Neural-network predictions for known or invented materials

| Formula | Space group | System | Theory | Site-exchange energy for two neighboring atoms [eV] |
|---|---|---|---|---|
| Ba3TiCoO7 | I4mm, No. 107 | Ti_Co + Co_Ti antisite pair, charge: 0 | ML-r²SCAN+U | 0.0 |
| In2Pd6Se3 | P-6m2, No. 187 | In_Se + Se_In antisite pair, charge: 0 | ML-r²SCAN+rVV10 | 1.0 |
| Mg2Si | Pnma | Mg and Si on each other's sites, charge: 0 | ML-r2SCAN | 2.1 |
| arsenious sulfide | Pnma, No. 62 | S_As + As_S antisite pair, charge: 0 | ML-r²SCAN+rVV10 | 1.8 |
| ordered MnTe0.5S0.5 | I-42d, No. 122 | Te_Mn + Mn_Te antisite pair, charge: 0 | ML-r²SCAN+rVV10 | 4.5 |
| Mo3Ir3Ga | P63/m | Ir and Ga on each other's sites, charge: 0 | ML-r2SCAN | 0.8 |
| NiSm2P2 | P63/mmc, no. 194 | phosphorus–samarium anti-site defect pair, charge: 0 | ML-r²SCAN+rVV10 | 7.4 |
| YMg9Cu2 | I4_1/amd, No. 141 | Y_Mg + Mg_Y antisite pair, charge: 0 | ML-r2SCAN | 0.9 |
| TaBi4 | I4/m, No. 87 | Bi_Ta + Ta_Bi antisite pair, charge: 0 | ML-r2SCAN | 2.3 |
| RbNaAsS3 | C2/m, No. 12 | S_As + As_S antisite pair, charge: 0 | ML-r²SCAN+rVV10 | 2.8 |
| Hf6CoFe2 | P-62m, No. 189 | Co_Fe + Fe_Co antisite pair, charge: 0 | ML-r2SCAN | 0.0 |
| Ga2SiPd2O5F4 | Pnma, No. 62 | F_Si + Si_F antisite pair, charge: 0 | ML-r2SCAN | 9.0 |
| ScTi2Al3 | Imma, No. 74 | Ti_Sc + Sc_Ti antisite pair, charge: 0 | ML-r2SCAN | 0.4 |
| ordered InSb0.75As0.25 | P-43m, No. 215 | As_Sb + Sb_As antisite pair, charge: 0 | ML-r²SCAN+rVV10 | -0.1 |
| Sb2GeO5 | Cmc2_1, No. 36 | Sb_Ge + Ge_Sb antisite pair, charge: 0 | ML-r2SCAN | 1.8 |
| Zn2Ge3Te5 | R3m, No. 160 | Te_Ge + Ge_Te antisite pair, charge: 0 | ML-r²SCAN+rVV10 | 1.6 |
| Ca4PoSe3 | R-3m | Ca and Se on each other's sites, charge: 0 | ML-r2SCAN | 8.1 |
| Ga2AlP3 | I-4m2, No. 119 | Al_Ga + Ga_Al antisite pair, charge: 0 | ML-r²SCAN+rVV10 | 0.0 |
| C5H5O2N3 | P21/m | H and O on each other's sites, charge: 0 | ML-r²SCAN+rVV10 | 1.6 |
| Sc5Cu4Ag | Cmmm, No. 65 | Ag_Cu + Cu_Ag antisite pair, charge: 0 | ML-r2SCAN | 0.0 |
| Sr3TiPO7 | I4mm | Ti and P on each other's sites, charge: 0 | ML-r²SCAN+U | 0.2 |
| Co3Ni3C | P-31m | Co and C on each other's sites, charge: 0 | ML-r2SCAN | 1.6 |
| ThUTc4 | F-43m, No. 216 | U_Tc + Tc_U antisite pair, charge: 0 | ML-r2SCAN | 0.6 |
| YCo2Ni2 | I4/mmm, No. 139 | Ni_Co + Co_Ni antisite pair, charge: 0 | ML-r2SCAN | 0.0 |
| Tb2PdO2 | I4/mmm | Pd and Tb on each other's sites, charge: 0 | ML-r2SCAN | 6.4 |
| calcium pyroniobate | Cmc2_1, No. 36 | Nb_Ca + Ca_Nb antisite pair, charge: 0 | ML-r2SCAN | 2.6 |
| SrPd3 | Pm-3m | Pd and Sr on each other's sites, charge: 0 | ML-r2SCAN | 2.1 |
| TiSi3 | Pm-3m, No. 221 | Si_Ti + Ti_Si antisite pair, charge: 0 | ML-r2SCAN | 2.3 |
| Tb2Mg3Ni2 | Cmmm | Ni and Mg on each other's sites, charge: 0 | ML-r2SCAN | 1.2 |
| Mn4Se3Br2 | P-3m1 | Mn and Br on each other's sites, charge: 0 | ML-r²SCAN+rVV10 | 4.5 |
| Y2Rh4IrSi3 | P-4m2 | Ir and Si on each other's sites, charge: 0 | ML-r2SCAN | 1.5 |